Read every value below as a machine-learned estimate of what the stated method would give, not as a calculation or measurement. Some random noise has been added.

Our ML-estimated HSE06 estimate of the neutral-pair binding energy for a pair of adjacent defects in SiGe (F-43m) comprising N substituting for Ge and one vanadium atom in place of a host Ge atom is 1.54 eV.
For the defect-defect binding energy for the nearest-neighbour pair of Re occupying one Si site and Cr substituting for Ge in SiGe (F-43m) (remark: all defects neutral), the ML-estimated HSE06 value is 1.60 eV.
With ML-estimated HSE06, the binding energy (separated minus paired, all defects neutral) for Ge with interstitial Li sitting right next to an interstitial S atom is 1.03 eV.
The neutral binding energy (referenced to the two isolated neutral defects, positive if pairing is favoured) for N on the Ge sublattice with Fe at a site normally held by Ge as its nearest neighbour in germanium, according to ML-estimated HSE06, is about 1.90 eV.
ML-estimated HSE06 puts the pair binding energy (neutral charge states, negative if unbound) for a single Cu atom replacing Si immediately neighbouring N occupying one Si site in SiGe, ordered as zinc blende (the real alloy is random) at about 1.1 eV.
Result for a single S interstitial added to a vacancy decorated with three Se on adjacent substitutional sites in Si, ML-estimated HSE06 level, interstitial binding energy (relative to the existing neutral cluster and a distant neutral interstitial, positive if bound): 2.3 eV.
ML-estimated HSE06 binding energy (cost of moving the two defects far apart, all species neutral) for one Pt atom in place of a host Ge atom in the first coordination shell of a single Pt interstitial in SiGe: 1.39 eV.
Based on ML-estimated HSE06, the association energy (energy released on pairing, with all species neutral) for B occupying one Si site adjacent to the Co_Si substitutional defect in SiGe, ordered as zinc blende (the real alloy is random) is estimated at 0.1 eV.
Here the interstitial trapping energy (energy before capture minus energy after, neutral charge states throughout) for a single B interstitial bound to a cluster of one C substituted next to a vacancy in silicon is given by ML-estimated HSE06 as 6.0 eV.
Next is the first-neighbour pair formed by the Cu interstitial and substitutional Pt in Ge (Fd-3m), where ML-estimated HSE06 puts the pairing energy (isolated neutral defects minus neutral pair, positive if bound) at 1.41 eV.
The ML-estimated HSE06 value of the complex binding energy (sum of the two neutral formation energies minus that of the neutral pair) for Se substituting for Ge adjacent to the Sb-on-Ge substitution in SiGe, ordered as zinc blende (the real alloy is random) is 0.4 eV.
Checked the ML-estimated HSE06 neutral binding energy (referenced to the two isolated neutral defects, positive if pairing is favoured) for a defect pair in SiGe with a single Cd atom replacing Ge next to Ru occupying one Ge site and got 0.4 eV.
Here the interstitial binding energy (relative to the existing neutral cluster and a distant neutral interstitial, positive if bound) for a single W interstitial added to a complex of one vacancy and three Te on adjoining lattice sites in Ge (Fd-3m) is given by ML-estimated HSE06 as about 1.4 eV.
